Properties predicted by machine learning

At the ML-r2SCAN level, Au1 La1 O1 Se1 (space group P4bm) shows an electronic permittivity of 7.75.
At the ML-r2SCAN and r2SCAN+rVV10 level, N2 P2 Se12 Ti1 Zr1 (space group R3) shows an electronic permittivity of 7.33.
According to ML-r2SCAN, Ca2 S4 Si1 (space group P2_1/m) has an electronic permittivity by r2SCAN of 4.68.
According to ML-HSE06, F3 Rb1 Zn1 (space group Pm-3m) has an electronic permittivity of 2.28.
According to ML-r2SCAN+U and HSE06, Co1 La4 Li1 O8 (space group Cmmm) has an electronic permittivity of 4.62.
At the ML-r2SCAN level, Ag2 Ga2 S3 Se1 (space group C2) shows an electronic permittivity by r2SCAN of 6.60.
At the ML-r2SCAN level, Cl15 Ge14 Na1 Se7 (space group C2/m) shows an electronic permittivity of 6.54.
According to ML-HSE06, delafossite NdCuO2 has an electronic permittivity of 4.14.